# Neural-network predictions for real and hypothetical materials

WIr2Al8 in Immm | ML-r2SCAN | bulk modulus (K) 165 GPa
AlIr5 in Cmmm | ML-r2SCAN | bulk modulus (K) 316 GPa
LaBiRuO5 in P4/nmm | ML-r²SCAN+rVV10 | bulk modulus (K) 122 GPa
MgTi5N6 in C2/m | ML-r2SCAN | bulk modulus (K) 274 GPa